Machine-learning estimates, not calculations

Within surrogate r2SCAN+rVV10, Fm-3m K2Te(110) on I-42d CdSnP2(110) is found to have a W_sep of 0.6 J m⁻².
Pm(0001) on a PbF2(111) substrate was studied in surrogate r2SCAN+rVV10 (remark: this method failed a lab check: work of separation), where its W_sep equals 2.1 J m⁻².
WN(0001) on a SrZn2As2(10-11) substrate was studied in surrogate r2SCAN+rVV10 (remark: this method failed a lab check: work of separation), where its W_sep equals 2 J m⁻².
NdZn(111) on a PrMg2(111) substrate was studied in surrogate r2SCAN+rVV10, where its W_sep equals 2.1 J m⁻².
Within surrogate r2SCAN+rVV10, MoGe2(101) on a tetragonal ZrO2(001) substrate (remark: this method failed a lab check: work of separation) is found to have a W_sep of 1.2 J m⁻².
Within surrogate r2SCAN+rVV10, TiSi2(010) (Cmcm) on a NaAlF4(010) substrate (remark: this method failed a lab check: work of separation) is found to have a W_sep of 0.7 J m⁻².
Within surrogate r2SCAN+rVV10, Ia-3 Tm2O3(110) on P4/nmm LaOF(100) is found to have a W_sep of 1.5 J m⁻².
P6422 TaSi2(10-10) on P-43m Cu3NbS4(110) was studied in surrogate r2SCAN+rVV10 (remark: this method failed a lab check: work of separation), where its W_sep equals 1.8 J m⁻².
ScAl3C3(0001) on a hexagonal GaN(11-20) substrate was studied in surrogate r2SCAN+rVV10, where its W_sep equals 2.1 J m⁻².
MnIr(110) on a LaZn(100) substrate was studied in surrogate r2SCAN+rVV10, where its W_sep equals 3.7 J m⁻².
Zr3Al3C5(0001) on a BaGeO3(001) substrate was studied in surrogate r2SCAN+rVV10 (remark: this method failed a lab check: work of separation), where its W_sep equals 1.4 J m⁻².
ThNi2(10-10) on a Ho(0001) substrate was studied in surrogate r2SCAN+rVV10, where its W_sep equals 4 J m⁻².
Within surrogate r2SCAN+rVV10, Ti5Si4(101) on a VP(10-10) substrate is found to have a W_sep of 3.1 J m⁻².
Ir(110) on a SrTiO3(100) substrate was studied in surrogate r2SCAN+rVV10 (remark: this method failed a lab check: work of separation), where its W_sep equals 2 J m⁻².
MgAu(110) on a Ba3V2O8(01-12) substrate was studied in surrogate r2SCAN+rVV10 (remark: this method failed a lab check: work of separation), where its W_sep equals 0.9 J m⁻².
Within surrogate r2SCAN+rVV10, Hf5Si3(10-10) on a TiGa3(001) substrate is found to have a W_sep of 3.7 J m⁻².